Q: What does ML-r2SCAN+rVV10 give for Ag2SbPS4 (Cm)?
A: The conduction-band effective mass is 0.57 mₑ.

Q: What does ML-DFT-HSE06 give for BYO3 (R3m)?
A: The estimated band-gap energy is 6.35 eV.

Q: What does ML-r2SCAN with HSE06 band edges give for Zr2Cu on diamond(110) (remark: this method failed a lab check)?
A: The Schottky barrier to the conduction band is 4.36 eV.

Q: What does ML-r2SCAN+rVV10 with HSE06 band edges give for the cubic Sr3SnO(110)/trigonal Rb2PtC2(10-10) contact (remark: this method failed a lab check)?
A: The Schottky barrier to the conduction band is 0.20 eV.

Task: estimate the ML-r2SCAN+rVV10 with HSE06 band edges result for V(110) on KCl(001) (rock salt structure).
Answer: Schottky barrier to the conduction band 1.43 eV

Q: What does ML-r2SCAN+rVV10 give for the neutral Ir vacancy in Y2Ir2Mn (Cmmm) (iridium-rich environment)?
A: The E_form is 2.21 eV.

Q: What does ML-DFT-r2SCAN give for LiZr3Al2N (Amm2)?
A: The shear modulus is 79 GPa.

Q: What does ML-r2SCAN+D3 give for amorphous As–Sb–Te–Se (14 at.% As, 16 at.% Sb, 49 at.% Te and 21 at.% Se) (remark: a learned potential made the glass)?
A: The estimated electronic band gap ignoring tail states is 1.02 eV.

Task: estimate the ML-DFT-r2SCAN result for LaNiO3 (P-62c).
Answer: Drude plasma energy ħΩ_p 2.24 eV

Q: What does ML-r2SCAN+rVV10 give for ordered TmTe0.125Se3S0.875P (C222) (300 K)?
A: The isotopically pure lattice thermal conductivity is 0.59 W/m·K.

Q: What does ML-r2SCAN+rVV10 with HSE06 band edges give for the cubic TaN(100)/cubic CaS(100) contact (remark: this method failed a lab check)?
A: The Schottky barrier to the conduction band is 0.45 eV.

Task: estimate the ML-r2SCAN+rVV10 with HSE06 band edges result for a rhombohedral BiFeO3(11-20)/hexagonal Ba4Ta2O9(0001) stack.
Answer: valence band offset of BiFeO3 with respect to Ba4Ta2O9 -0.02 eV

Q: What does ML-r2SCAN+rVV10 give for CaSc2S4 (P2/m)?
A: The B_0 is 63 GPa.

Task: estimate the ML-DFT-r2SCAN result for MnCoGe2Si2 (P-3m1).
Answer: B_0 132 GPa

Q: What does ML-r2SCAN with HSE06 band edges give for the Ta vacancy in Ba2Ta2O7 (Fd-3m) (growth conditions giving the lowest defect formation energy) (remark: further charges may be stable)?
A: The formation energy with the Fermi level at midgap is 3.91 eV.

Q: What does ML-DFT-HSE06 give for amorphous SiLaMgOx (Si:La:Mg = 80:13:7) (remark: a learned potential made the glass)?
A: The estimated bandgap with tail states is 5.76 eV.

Q: What does ML-r2SCAN+rVV10 with HSE06 band edges give for a S self-interstitial in Ag2WS4 (I-42m) (remark: further charges may be stable)?
A: The (+1/0) charge transition level above the VBM is 0.14 eV.

Q: What does ML-DFT-r2SCAN give for CaTi2Al2N2 (P6_3/mmc)?
A: The Drude plasma energy ħΩ_p is 3.13 eV.

Task: estimate the ML-r2SCAN+rVV10 result for BaRhS2F (Pmn2_1).
Answer: shear modulus 32.9 GPa

Q: What does ML-DD-r2SCANH with spin-orbit coupling give for LaAuO3 (Fm-3)?
A: The estimated band-gap energy is 3.64 eV.

Task: estimate the ML-HSE06 + spin-orbit coupling result for MgS0.25Se0.625Te0.125/InAlAs (43.75% In) (substrate: GaAs(001)) (remark: this method failed a lab check).
Answer: valence band offset of MgS0.25Se0.625Te0.125 with respect to In0.4375Al0.5625As -1.19 eV

Q: What does ML-DFT-r2SCAN give for TiCu6Ga6 (Immm)?
A: The enthalpy of formation is -0.18 eV atom⁻¹.

Q: What does ML-DFT-r2SCAN give for Ca9Be2ZnTe12(011) surface (P1)?
A: The ionisation energy is 5.01 eV.

Q: What does ML-DFT-r2SCAN give for Th3Ru(110) surface (Cmcm)?
A: The E_vac − E_F is 3.06 eV.

Task: estimate the ML-DFT-HSE06 result for PbNdMgOsO6 (P2_1) (remark: 4f levels left out).
Answer: estimated band-gap energy 1.79 eV

Task: estimate the ML-DFT-r2SCAN result for NaSr4Nb2N9(01-12) surface (P-3m1) (from the bulk band edges).
Answer: ionisation energy 3.05 eV

Task: estimate the ML-r2SCAN+rVV10 result for single-layer BiOI contacted by Tl(10-10).
Answer: unrelaxed interfacial cleavage energy 0.32 J/m2

Q: What does ML-r2SCAN+rVV10 give for HgSbAsP(110) surface (C2/m)?
A: The E_surf is 0.52 J/m2.

Q: What does ML-r2SCAN+U give for Na2MgNiF6 (Fm-3m)?
A: The m_h* is 7.5 mₑ.

Q: What does ML-DFT-r2SCAN give for Rh2Zr6Ga (P4_2/mnm)?
A: The Drude plasma energy ħΩ_p is 2.55 eV.

Task: estimate the ML-r2SCAN with HSE06 band edges result for OsB2 on BeTe(110) (remark: this method failed a lab check).
Answer: Schottky barrier to the conduction band 1.52 eV

Q: What does ML-DFT-r2SCAN give for amorphous ZrO2 with an IrPt overlayer, with 7 O/nm² at the interface (remark: a learned potential made the glass)?
A: The work of separation with slabs frozen at the interface geometry is 1.99 J/m2.